A fitted model's guesses for known or invented materials (not simulated directly):

monolayer BiOI supported on Sn(101)
functional: ML-r²SCAN+rVV10 with HSE06 band edges
remark: this method failed a lab check
n-type barrier height: -0.4 eV

monolayer GaTe on Re(0001)
functional: ML-r²SCAN+rVV10 with HSE06 band edges
remark: this method failed a lab check
n-type barrier height: 0.6 eV

monolayer α-In2Se3 (octahedral In down) supported on Cu(110)
functional: ML-r²SCAN+rVV10 with HSE06 band edges
remark: this method failed a lab check
n-type barrier height: -0.5 eV

monolayer BiOI on Pt(111)
functional: ML-r²SCAN+rVV10 with HSE06 band edges
remark: this method failed a lab check
n-type barrier height: -0.1 eV

monolayer ZrSe2 supported on CoSi2(111)
functional: ML-r²SCAN+rVV10 with HSE06 band edges
remark: this method failed a lab check
n-type barrier height: 0.3 eV

monolayer PdS2 supported on ZrSiS
functional: ML-r²SCAN+rVV10 with HSE06 band edges
remark: this method failed a lab check
n-type barrier height: 0.8 eV

monolayer WSSe (Se side down) on Rh(111)
functional: ML-r²SCAN+rVV10 with HSE06 band edges
remark: this method failed a lab check
n-type barrier height: 1.1 eV

monolayer ZrNCl on ZrSiTe
functional: ML-r²SCAN+rVV10 with HSE06 band edges
remark: this method failed a lab check
n-type barrier height: 0.3 eV

monolayer SnS supported on NiTe2
functional: ML-r²SCAN+rVV10 with HSE06 band edges
remark: this method failed a lab check
n-type barrier height: 1.2 eV

monolayer ZrNCl supported on IrO2(110)
functional: ML-r²SCAN+rVV10 with HSE06 band edges
remark: this method failed a lab check
n-type barrier height: 1.2 eV

monolayer antimonene supported on HfTe2
functional: ML-r²SCAN+rVV10 with HSE06 band edges
remark: this method failed a lab check
n-type barrier height: 1.4 eV

monolayer GaTe on Rh(100)
functional: ML-r²SCAN+rVV10 with HSE06 band edges
remark: this method failed a lab check
n-type barrier height: 0.9 eV

monolayer BiOBr on Cd(0001)
functional: ML-r²SCAN+rVV10 with HSE06 band edges
remark: this method failed a lab check
n-type barrier height: -0.4 eV

monolayer PtS2 supported on Co(10-10)
functional: ML-r²SCAN+rVV10 with HSE06 band edges
remark: this method failed a lab check
n-type barrier height: 1.3 eV

monolayer h-BN supported on PtTe2
functional: ML-r²SCAN+rVV10 with HSE06 band edges
remark: this method failed a lab check
n-type barrier height: 3.2 eV

monolayer α-In2Se3 (tetrahedral In down) supported on Zr(0001)
functional: ML-r²SCAN+rVV10 with HSE06 band edges
remark: this method failed a lab check
n-type barrier height: 0.6 eV

monolayer SnSe2 supported on PtTe
functional: ML-r²SCAN+rVV10 with HSE06 band edges
remark: this method failed a lab check
n-type barrier height: 0.2 eV

monolayer PdS2 supported on AuAl2(111)
functional: ML-r²SCAN+rVV10 with HSE06 band edges
remark: this method failed a lab check
n-type barrier height: 0.7 eV

monolayer TiS3 supported on NiAl(110)
functional: ML-r²SCAN+rVV10 with HSE06 band edges
remark: this method failed a lab check
n-type barrier height: 0.1 eV

monolayer WS2 supported on graphite
functional: ML-r²SCAN+rVV10 with HSE06 band edges
remark: this method failed a lab check
n-type barrier height: 0.7 eV

monolayer MoSe2 supported on NbC(100)
functional: ML-r²SCAN+rVV10 with HSE06 band edges
remark: this method failed a lab check
n-type barrier height: 0.3 eV

monolayer BiOI on NiSi2(110)
functional: ML-r²SCAN+rVV10 with HSE06 band edges
remark: this method failed a lab check
n-type barrier height: -0.2 eV

monolayer Bi2Se3 supported on Ti3C2Cl2
functional: ML-r²SCAN+rVV10 with HSE06 band edges
remark: this method failed a lab check
n-type barrier height: -0.6 eV

monolayer PtTe2 supported on Co(0001)
functional: ML-r²SCAN+rVV10 with HSE06 band edges
remark: this method failed a lab check
n-type barrier height: 0.9 eV

monolayer MoSSe (S side down) on TiC(100)
functional: ML-r²SCAN+rVV10 with HSE06 band edges
remark: this method failed a lab check
n-type barrier height: 0.4 eV

monolayer ZrSe2 on Cu(110)
functional: ML-r²SCAN+rVV10 with HSE06 band edges
remark: this method failed a lab check
n-type barrier height: 0.2 eV

monolayer PtTe2 supported on As(01-12)
functional: ML-r²SCAN+rVV10 with HSE06 band edges
remark: this method failed a lab check
n-type barrier height: 0.6 eV

monolayer Bi2Te3 supported on VS2
functional: ML-r²SCAN+rVV10 with HSE06 band edges
remark: this method failed a lab check
n-type barrier height: 0.3 eV

monolayer ZrS2 supported on Hf(10-10)
functional: ML-r²SCAN+rVV10 with HSE06 band edges
remark: this method failed a lab check
n-type barrier height: 0.6 eV

monolayer ZrSe3 on Zr(10-10)
functional: ML-r²SCAN+rVV10 with HSE06 band edges
remark: this method failed a lab check
n-type barrier height: 0.1 eV

monolayer MoSSe (S side down) on ZrSiSe
functional: ML-r²SCAN+rVV10 with HSE06 band edges
remark: this method failed a lab check
n-type barrier height: 0.6 eV

monolayer WSi2N4 supported on IrTe2
functional: ML-r²SCAN+rVV10 with HSE06 band edges
remark: this method failed a lab check
n-type barrier height: 2.0 eV